These calculated values have been blurred a little, so none is exact

## α-aluminum(III) oxide, nearest-neighbor N_{O}–C_{Al} pair
approximate HSE06 results
(3-/2-) thermodynamic transition level above the valence band edge: 7.05 eV

## zinc-blende ZnSe in F-43m, Al on Zn's site next to interstitial H
approximate HSE06 results
association energy for Al_{Zn}• + H_{i}′ → (Al_{Zn}-H_{i})× (energy released on pairing): 0.82 eV

## wurtzite GaN in P63mc, Sc on Ga's site next to Zn on Ga's site
approximate HSE06 results
association energy for Sc_{Ga}× + Zn_{Ga}′ → (Sc_{Ga}-Zn_{Ga})′ (energy released on pairing): -0.09 eV

## elemental silicon, nearest-neighbor Vac_{Si}–Sn_{Si} pair
approximate HSE06 results
remark: the host may rearrange around v_Si(-2)
association energy for Sn_{Si}× + Vac_{Si}′′ → (Sn_{Si}-Vac_{Si})′′ (energy released on pairing): 1.19 eV

## HfSiO4 in I41/amd, F on O's site next to Ti on Hf's site
approximate HSE06 results
remark: some electrons of F_O–Ti_Hf(-4) may be the host's own; the host may rearrange around F_O(-1)
association energy for F_{O}′ + Ti_{Hf}′′ + e⁻ → (F_{O}-Ti_{Hf})′′′′ (energy released on pairing): -1.18 eV

## rhombohedral lanthanum aluminium oxide in R-3c, No. 167, interstitial fluorine (F_{i}) diffusion, q = +1
approximate HSE06 results
remark: r2SCAN's barrier changed by +0.34 eV from the smaller supercell to the larger, so it may not be converged in the cell's size; At the highest saddle the closed shell isn't the lowest electronic state
energy barrier for migration within the (0 0 1) plane: 3.16 eV

## monoclinic zirconium(IV) oxide in P2_1/c, No. 14, interstitial arsenic (As_{i}) diffusion, q = -1
approximate HSE06 results
energy barrier for migration within the (1 0 0) plane: 1.58 eV

## monoclinic hafnium(IV) oxide in P2_1/c, No. 14, nearest-neighbor Sc_{Hf}–Ca_{Hf} pair
approximate HSE06 results
remark: the host may rearrange around Ca_Hf–Sc_Hf(-1)
(3-/-) thermodynamic transition level above the valence band edge: 1.75 eV

## rhombohedral lithium metatantalate in R3c, No. 161, migration of the F_{O}–Vac_{O} pair, q = +1
approximate r2SCAN results
barrier to migration along, but not necessarily only along, [1 2 -1]: 1.95 eV

## germanium, nearest-neighbor Vac_{Ge}–P_{Ge} pair
approximate HSE06 results
(2-/-) thermodynamic transition level above the valence band edge: 0.31 eV

## β-trisilicon tetranitride, nearest-neighbor O_{i}–C_{N} pair
approximate HSE06 results
(-/0) thermodynamic transition level above the valence band edge: 1.92 eV

## zinc-blende AlAs in F-43m, Te on As's site next to Te on As's site
approximate HSE06 results
remark: the host may rearrange around Te_As–Te_As(0)
association energy for neutral pair from neutral constituents (energy released on pairing): -0.22 eV

## gallium monoarsenide, nearest-neighbor Cu_{Ga}–C_{As} pair
approximate HSE06 results
association energy for Fermi level in the middle of the gap (energy released on pairing): -0.38 eV

## wurtzite beryllium monoxide in P6_3mc, No. 186, interstitial lanthanum (La_{i}) diffusion, q = +3
approximate r2SCAN results
migration barrier in all three dimensions: 2.94 eV

## rutile TiO2 in P42/mnm, vacancy of O next to a vacancy of O
approximate HSE06 results
remark: sensitive to the host's soft mode
association energy for Fermi level at the host's own trapped electron's level (energy released on pairing): -0.19 eV

## wurtzite AlN in P63mc, Ca on Al's site next to a vacancy of N
approximate HSE06 results
(2-/-) thermodynamic transition level below the conduction band edge: 0.61 eV